A fitted model's guesses for real and hypothetical materials

[ML-r2SCAN meta-GGA] B3Ir2Ga3 (Cmcm): estimated band gap = 0.00 eV
[ML-r2SCAN meta-GGA] ordered Y₂TaIn₁.₅Ga₁.₅ (Ima2, orthorhombic): estimated band gap = 0.00 eV
[ML-r2SCAN meta-GGA] GeAg (Pm-3m, cubic): estimated band gap = 0.00 eV
[ML-r2SCAN+rVV10] Mn4Si3Bi4Pd21 (P3m1): estimated band gap = 0.00 eV